# Estimates from a network trained on simulations for known or invented materials

With ML-r2SCAN+rVV10, we obtain for amorphous TiO₂–Al₂O₃–PbO (58.1 mol% TiO₂, 16.3 mol% Al₂O₃, 25.6 mol% PbO) (remark: a learned potential made the glass) an energy of formation from the elements of -3.0 eV atom⁻¹.

With ML-r2SCAN, we obtain for orthorhombic Ti₂MoAl₃ (space group Cmc2₁) a ħω_p of 2.7 eV.

With ML-r2SCAN+rVV10, we obtain for the antimonene monolayer/Ga(010) interface an unrelaxed work of adhesion of 1.0 J/m².

Calculations on amorphous ZnO–Ga₂O₃ (81 mol% ZnO, 19 mol% Ga₂O₃) with ML-r2SCAN (remark: a learned potential made the glass) yield a static dielectric constant of 12.